A fitted model's guesses (not first-principles results):

Ca6AgIn2 (P42/mnm); ML-r²SCAN; ρλ product along the best axis: 52.0 ×10⁻¹⁶ Ω m²
AlLaSr₂Te₄ (P2/m); ML-r²SCAN+rVV10; bulk modulus B: 39 GPa
SiNiB₂Te₃O₁₂ (P1̄); ML-r²SCAN+U; zero-point vibrational energy: 88 meV per atom
Sb10H8N2O8 (P21/c); ML-r²SCAN+rVV10 shifted to the HSE06 gap; V-number: 12.3